Surrogate-model predictions

When Pm-3m RuAl(110) on P4/mbm Nb3Si2(100) is calculated with estimated r²SCAN+rVV10, the work of separation (WoS) is 4.18 J/m^2.

When the hexagonal MoC(10-11)/monoclinic Bi2Se3O10(110) interface is calculated with estimated r²SCAN+rVV10 (remark: this method failed a lab check: work of separation), the work of separation (WoS) is 2.2 J/m^2.

We ran estimated r²SCAN+rVV10 on the orthorhombic Pd3B(010)/cubic Laves phase HfMo2(111) interface and found that its work of separation (WoS) is 5.08 J/m^2.

When the rutile RuO2(100)/2H-AgAlO2(11-20) interface is calculated with estimated r²SCAN+rVV10 (remark: this method failed a lab check: work of separation), the work of separation (WoS) is 0.86 J/m^2.

When the NaCl-type NdS(100)/hexagonal NbSe2(0001) interface is calculated with estimated r²SCAN+rVV10, the work of separation (WoS) is 1.27 J/m^2.

We ran estimated r²SCAN+rVV10 on Cmcm FeAl6(001) on P63/mmc Li3P(10-10) (remark: this method failed a lab check: work of separation) and found that its work of separation (WoS) is 1.22 J/m^2.

We ran estimated r²SCAN+rVV10 on the NaCl-type NdS(100)/tetragonal TiSb2(110) interface and found that its work of separation (WoS) is 1.27 J/m^2.

We ran estimated r²SCAN+rVV10 on P63/mmc VP(10-10) on Fd-3m ScNi2(100) and found that its work of separation (WoS) is 3.31 J/m^2.

When α-MoB-structured MoB(112) with a Tl(0001) overlayer is calculated with estimated r²SCAN+rVV10 (remark: this method has passed no lab check, and failed one on pairs that react), the interfacial cleavage energy is 1.63 J/m^2.

We ran estimated r²SCAN+rVV10 on the cuprite Cu2O(110)/skutterudite IrAs3(110) interface and found that its work of separation (WoS) is 1.72 J/m^2.

We ran estimated r²SCAN+rVV10 on I41md NbAs(103) on Cmcm LaRh(111) and found that its work of separation (WoS) is 2.15 J/m^2.

When the cubic LaH2(111)/β-NaN3(01-12) interface is calculated with estimated r²SCAN+rVV10 (remark: this method failed a lab check: work of separation), the work of separation (WoS) is 0.63 J/m^2.

We ran estimated r²SCAN+rVV10 on the tetragonal CuAu(001)/NiAs-type RhTe(10-10) interface and found that its work of separation (WoS) is 1.93 J/m^2.

When the Chevrel-phase Mo3Te4(01-12)/bcc Mo(100) interface is calculated with estimated r²SCAN+rVV10, the work of separation (WoS) is 2.3 J/m^2.

We ran estimated r²SCAN+rVV10 on the AlB2-type YbSi2(11-20)/B1 KI(100) interface (remark: this method failed a lab check: work of separation) and found that its work of separation (WoS) is 0.36 J/m^2.

When the hexagonal MoN(10-10)/orthorhombic Pb2OClF(010) interface is calculated with estimated r²SCAN+rVV10 (remark: this method failed a lab check: work of separation), the work of separation (WoS) is 1.07 J/m^2.